Approximate values: calculated results with some random noise added.

[approximate DFT-HSE06] The E_bind for neutral defects (energy cost of separating the pair) for Ba on Hf's site next to Sn on Hf's site in monoclinic HfO2 (P21/c) (remark: the host may rearrange around Ba_Hf–Sn_Hf(0); the host may rearrange around Ba_Hf(0)) is about 0.82 eV.
For interstitial Sb (Sbᵢ) diffusion in bixbyite yttria (net charge +5) (remark: r2SCAN's barrier changed by -0.42 eV from the smaller supercell to the larger, so it may not be converged in the cell's size; In r2SCAN a form with the displaced host atom further from the guest, or the host further rearranged, lies up to 0.3 eV below the lowest compact form), the 3D migration energy barrier E_m expected from approximate DFT-r2SCAN is 2.0 eV.
In the case of the Al–La complex (AlHf–LaHf) in monoclinic hafnia (remark: the host may rearrange around Al_Hf–La_Hf(0)), the E_bind for neutral defects (energy cost of separating the pair) from approximate DFT-HSE06 is about 2.04 eV.
This section concerns vacancy-assisted diffusion of substitutional vanadium on Ir sites in fcc iridium, whose E_a for diffusion in approximate DFT-r2SCAN is 4.17 eV.
The valence-band offset (AlInAs₂ minus BAs) that approximate r2SCAN+rVV10 with HSE06 band edges assigns to a tetragonal AlInAs₂(112) [zincblende (110)]/cubic BAs(110) stack is -0.65 eV.
Within the approximate r2SCAN (Ansatz, on a learned potential's structure, mesh ang: 32) approximation, the E_seg per defect for a Σ3(111) grain boundary in Cu, second form, with C in hole 1 and its roomy atom taken out and O for its tight atom, in a 4-fold cell takes the value -0.40 eV.
